Surrogate-model predictions

compound; space group; system; theory; remark; ε(+1/0) above the valence band maximum [eV]
α-Al2O3; R-3c; Mg on Al's site next to interstitial C; ML-predicted HSE06; shallow levels aren't counted; 2.93